A fitted model's guesses for possibly hypothetical materials (not calculations):

Compound	Symmetry	Functional	Reflectance (dip in reflectance) [%]
Hf2Zr3Co4Sn3	P4mm, tetragonal	ML-r2SCAN	47.1